Predictions of a model fitted to DFT for known or invented materials

Formula & Space group & Functional & Mass-specific isochoric heat capacity at 298 K [J g⁻¹ K⁻¹] \\
\hline
LiSrF3 & Pm-3m, no. 221 & ML-r2SCAN & 0.713 \\
FeCoIn12 & Amm2, no. 38 & ML-r2SCAN & 0.228 \\
Ba2TmRuO6 & P21/c, no. 14 & ML-r2SCAN & 0.322 \\
Ba5Nb2O9(O2) & Cmcm, no. 63 & ML-r2SCAN & 0.355 \\
Sc2Zn2SnB2Ru3 & C2, no. 5 & ML-r2SCAN & 0.326 \\
AlMoO4 & Cmmm, no. 65 & ML-r2SCAN+U & 0.555 \\
Cr3BiB4Te4O24 & P-1, no. 2 & ML-r2SCAN & 0.454 \\
CsGa3Te6 & Cm, no. 8 & ML-r2SCAN+rVV10 & 0.217 \\
Hf2BiSbSe5S4 & Cmc21 & ML-r2SCAN+rVV10 & 0.252 \\
CuH10C18Br2F6 & Pbca & ML-r2SCAN & 0.711 \\
Ca2YPb4O8 & Cmmm, no. 65 & ML-r2SCAN & 0.285 \\
Mn5CO12 & C2/m, no. 12 & ML-r2SCAN+U+rVV10 & 0.630 \\
Cu3ZnO4 & P2/c, no. 13 & ML-r2SCAN+U & 0.510 \\
ZnInAlO2Se2 & P1 & ML-r2SCAN+rVV10 & 0.373 \\
Y11OsF36 & P1, no. 1 & ML-r2SCAN & 0.538 \\
AuCrPbSe3 & Cmcm, no. 63 & ML-r2SCAN & 0.207 \\
La3GaTe6 & Pmmn, no. 59 & ML-r2SCAN+rVV10 & 0.195 \\
Y14Sc2V21Cr3N8 & P4132, no. 213 & ML-r2SCAN & 0.395 \\
Ti6NbPd5 & Immm, no. 71 & ML-r2SCAN & 0.311 \\
Zn4H4Se3SCl4 & C2/m, no. 12 & ML-r2SCAN+rVV10 & 0.475 \\
Rb3Fe3H2Br14 & P21/c, no. 14 & ML-r2SCAN+U+rVV10 & 0.328 \\
ruthenium disulfide & Pnnm, no. 58 & ML-r2SCAN & 0.379 \\
antimony selenobromide & C2/m, no. 12 & ML-r2SCAN+rVV10 & 0.258 \\
Cd5Te4S & R3m & ML-r2SCAN+rVV10 & 0.218 \\
K2EuP4O12 & I-4, no. 82 & ML-r2SCAN & 0.583 \\
CsPd14AgBS2 & P3 & ML-r2SCAN & 0.243 \\
MnPdGe & P-62m & ML-r2SCAN & 0.306 \\
MnZn15 & Pm-3m, no. 221 & ML-r2SCAN & 0.372 \\
NaTlGe2O6 & C2/c, no. 15 & ML-r2SCAN+U & 0.411 \\
MgNiF3 & R3, no. 146 & ML-r2SCAN+rVV10 & 0.754 \\
BiSnBS4 & P21, no. 4 & ML-r2SCAN+rVV10 & 0.322 \\
Cu2InGaTe4 & I-4, no. 82 & ML-r2SCAN+rVV10 & 0.233 \\